| Crystal | Functional | Remark | Predicted Tauc gap [eV] |
|---|---|---|---|
| amorphous Ga91Si9 oxynitride with 13% N | ML-r²SCAN with HSE06's shift | a learned potential made the glass; this method failed a lab check | 3.33 |
| amorphous Ti71Sn21Nb8 oxide | ML-r²SCAN with HSE06's shift | a learned potential made the glass; this method failed a lab check | 3.94 |
| 66.7La2O3–13.5Al2O3–19.8PbO glass (mol%) | ML-r²SCAN with HSE06's shift | a learned potential made the glass; this method failed a lab check | 3.69 |
| amorphous Si3As5Se77Te15 | ML-r²SCAN with HSE06's shift | a learned potential made the glass; this method failed a lab check | 1.14 |
| Lu0.59Al0.41O1.265N0.156 glass | ML-r²SCAN with HSE06's shift | a learned potential made the glass; this method failed a lab check | 4.44 |
| 33.3Al2O3–32.4B2O3–19.4Li2O–14.8SiO2 glass (mol%) | ML-r²SCAN with HSE06's shift | a learned potential made the glass; this method failed a lab check | 6.70 |
| 77.6SiO2–11.2Y2O3–6.5B2O3–4.7HfO2 glass (mol%) | ML-r²SCAN with HSE06's shift | a learned potential made the glass; this method failed a lab check | 6.57 |
| Si0.75Y0.15W0.1O1.012N0.675 glass | ML-r²SCAN with HSE06's shift | a learned potential made the glass; this method failed a lab check | 4.02 |